Machine-learning estimates for possibly hypothetical materials

[ML-DFT-r2SCAN] monoclinic CdRa5O6 [#12]: predicted bandgap energy = 2.00 eV
[ML-r2SCAN+rVV10] PaIr3(100)/SrZn2P2(10-11) interface (remark: this method failed a lab check): interface separation energy = 2.69 J/m^2
[ML-DFT-r2SCAN] (0001)-oriented rhombohedral Mg4AgAu2 surface [#166]: WF = 3.37 eV
[ML-DFT-r2SCAN] (100)-oriented tetragonal Fe2ReMoC2 surface [#99]: WF = 4.38 eV
[ML-r2SCAN with HSE06 band edges] rhombohedral Ga3O3(PO4) [#160], Zn_Ga center, under the most favorable growth conditions for the defect (remark: further charges may be stable): formation energy with the Fermi level at midgap = 1.09 eV
[ML-DFT-r2SCAN] tetragonal Sr3AlO4F [#140] (remark: without LO-TO splitting): highest optical phonon frequency at Γ = 781 1/cm
[an ML model of a dielectric-dependent hybrid+SOC] KTaO3/BaSnO3 heterojunction, coherently strained to (001)-oriented LaScO3 (remark: this method failed a lab check): VBO (KTaO3 relative to BaSnO3) = 0.42 eV
[ML-r2SCAN+rVV10] single-layer PtS2 supported on IrTe2: unrelaxed work of adhesion = 0.33 J/m^2
[ML-r2SCAN+rVV10] hexagonal Ni3P (trinickel phosphide) [#194]: heat of formation = -0.40 eV/atom
[ML-r2SCAN+rVV10] Si(100)/SrSe(100) interface (remark: this method failed a lab check): interface separation energy = 0.75 J/m^2
[ML-DFT-r2SCAN] HoPtIn [P-62m]: incompressibility = 114 GPa
[ML-r2SCAN, quasi-harmonic to first order] monoclinic BeIn2O4 [#4]: mean linear thermal expansion coefficient at 300 K from r2SCAN = 6.2 ppm/°C